Machine-learning estimates, not calculations

| compound | symmetry | system | theory | result |
|---|---|---|---|---|
| cuprite (cuprous oxide) | - | bromine substitutional on oxygen next to a gallium substitutional on oxygen | estimated HSE06 hybrid DFT | binding energy of the complex for Br_O[+] + Ga_O[-] → (Br_O-Ga_O)[0] (positive = bound) 0.71 eV |
| o-hafnium oxide | Pca21, #29 | lithium substitutional on hafnium next to a nitrogen interstitial defect | surrogate HSE06 hybrid DFT | binding energy of the complex for Li_Hf[3-] + N_i[-] → (Li_Hf-N_i)[4-] (positive = bound) -0.2 eV |
| HfZrO4 | Pc | Li on Zr's site next to Ta on Hf's site, an ordered alloy | estimated HSE06 hybrid DFT | binding energy of the complex for Li_Zr[-] + Ta_Hf[+] → (Li_Zr-Ta_Hf)[0] (positive = bound) 0.46 eV |
| wurtzite aluminum nitride | - | manganese substitutional on aluminum next to a titanium substitutional on aluminum | surrogate HSE06 hybrid DFT | binding energy of the complex for Mn_Al[+] + Ti_Al[+] → (Mn_Al-Ti_Al)[2+] (positive = bound) -0.42 eV |
| rutile titanium dioxide | - | yttrium substitutional on titanium next to a zinc substitutional on titanium | ML-predicted HSE06 hybrid DFT | binding energy of the complex for EF = Ev + Eg/2 (positive = bound) -0.08 eV |
| sinoite (disilicon dinitride oxide) | - | cadmium substitutional on silicon next to a silicon-on-nitrogen antisite defect | ML-estimated HSE06 hybrid DFT | binding energy of the complex for Cd_Si[0] + Si_N[+] → (Cd_Si-Si_N)[+] (positive = bound) 4.65 eV |
| diamond-cubic germanium | - | manganese interstitial defect next to an oxygen interstitial defect | ML-estimated HSE06 hybrid DFT | binding energy of the complex for Mn_i[2+] + O_i[0] → (Mn_i-O_i)[2+] (positive = bound) 0.54 eV |
| 3C-gallium phosphide | - | chlorine substitutional on phosphorus next to the phosphorus self-interstitial | estimated HSE06 hybrid DFT | binding energy of the complex for n-type limit, EF = Ec (positive = bound) 1.34 eV |
| beta-silicon nitride | P63/m, #176 | nitrogen-on-silicon antisite defect next to a phosphorus substitutional on silicon | ML-predicted HSE06 hybrid DFT | binding energy of the complex for neutral defects (positive = bound) 3.66 eV |
| 4H-silicon carbide | P63mc, #186 | silver substitutional on silicon next to the carbon self-interstitial | ML-predicted HSE06 hybrid DFT | binding energy of the complex for Ag_Si[-] + C_i[+] → (Ag_Si-C_i)[0] (positive = bound) 2.82 eV |
| ZB gallium arsenide | - | tungsten substitutional on gallium next to a beryllium interstitial defect | estimated HSE06 hybrid DFT | binding energy of the complex for W_Ga[-] + Be_i[0] → (W_Ga-Be_i)[-] (positive = bound) 0.97 eV |
| alpha-Al2O3 | R-3c | Mn on Al's site next to interstitial N | ML-predicted HSE06 hybrid DFT | binding energy of the complex for neutral defects (positive = bound) 1.19 eV |
| α-quartz GeO2 | P3121 | Hf on Ge's site next to interstitial Ni | ML-estimated HSE06 hybrid DFT | binding energy of the complex for Hf_Ge[0] + Ni_i[+] → (Hf_Ge-Ni_i)[+] (positive = bound) 0.23 eV |
| zinc-blende GaSb | F-43m | vacancy of Ga next to interstitial Cr | estimated HSE06 hybrid DFT | binding energy of the complex for V_Ga[2-] + Cr_i[+] → (V_Ga-Cr_i)[-] (positive = bound) 1.61 eV |
| cubic scandium oxide | Ia-3, #206 | antimony substitutional on scandium next to an oxygen vacancy | ML-estimated HSE06 hybrid DFT | binding energy of the complex for Sb_Sc[2-] + V_O[0] → (Sb_Sc-V_O)[2-] (positive = bound) 1.92 eV |
| wurtzite gallium nitride | P63mc, #186 | beryllium substitutional on gallium next to a titanium substitutional on gallium | surrogate HSE06 hybrid DFT | binding energy of the complex for p-type limit, EF = Ev (positive = bound) 0.18 eV |
| ceria (CeO2) | - | aluminum substitutional on cerium next to a manganese substitutional on cerium | estimated HSE06 hybrid DFT | binding energy of the complex for Al_Ce[-] + Mn_Ce[-] → (Al_Ce-Mn_Ce)[2-] (positive = bound) 0.3 eV |
| beta-Ga2O3 | C2/m | Hf on Ga's site next to interstitial Co | ML-HSE06 hybrid DFT | binding energy of the complex for Hf_Ga[+] + Co_i[2+] → (Hf_Ga-Co_i)[3+] (positive = bound) -0.94 eV |
| wurtzite zinc oxide | P63mc, #186 | nitrogen substitutional on oxygen next to a sulfur substitutional on oxygen | ML-predicted HSE06 hybrid DFT | binding energy of the complex for N_O[+] + S_O[0] → (N_O-S_O)[+] (positive = bound) 0.74 eV |
| InGaZnO4 | P2/m | Li on Zn's site next to Mn on Ga's site, an ordered alloy | surrogate HSE06 hybrid DFT | binding energy of the complex for p-type limit, EF = Ev (positive = bound) 0.08 eV |
| hafnon (hafnium silicate) | - | sulfur substitutional on oxygen next to an yttrium substitutional on hafnium | ML-predicted HSE06 hybrid DFT | binding energy of the complex for S_O[4+] + Y_Hf[-] → (S_O-Y_Hf)[3+] (positive = bound) 1.74 eV |
| cubic calcium fluoride | - | chlorine substitutional on fluorine next to a nitrogen interstitial defect | surrogate HSE06 hybrid DFT | binding energy of the complex for Cl_F[0] + N_i[-] → (Cl_F-N_i)[-] (positive = bound) 0.26 eV |
| zincblende indium phosphide | - | strontium substitutional on indium next to a phosphorus vacancy | ML-predicted HSE06 hybrid DFT | binding energy of the complex for EF = Ev + Eg/2 (positive = bound) 1.06 eV |
| rutile SnO2 | P42/mnm | Be on Sn's site next to interstitial H | ML-estimated HSE06 hybrid DFT | binding energy of the complex for EF = Ev + Eg/2 (positive = bound) 1.72 eV |